ML estimates for materials that may not exist:

La4VNi (space group No. 11) | ML-r2SCAN, quasi-harmonic to first order | r²SCAN orientation-averaged coefficient of linear thermal expansion at room temperature: 10.4 ppm/K
C26H32Se2S2 (space group No. 1) | ML-r2SCAN+rVV10 | conduction-band effective mass: 4.2 m_e